Surrogate-model predictions

surrogate r2SCAN+rVV10 gives a film of P2₁3 RhSi (100) on Fm3̄m Cu (100) a separation work of 2.9 J/m2. surrogate r2SCAN+rVV10 gives a film of Im3̄m Mo (100) on Pnnm PtGe₂ (110) a separation work of 3.7 J/m2. surrogate r2SCAN+rVV10 predicts that a film of P4/mmm TiAlN₂ (001) [rock salt (100)] on P6₃/mmc YCuO₂ (112̄2) (remark: this method failed a lab check: work of separation) has a separation work of 2 J/m2. surrogate r2SCAN+rVV10 gives a film of I4/mmm Na₄OI₂ (001) on P2₁3 RuSi (100) a separation work of 0.8 J/m2.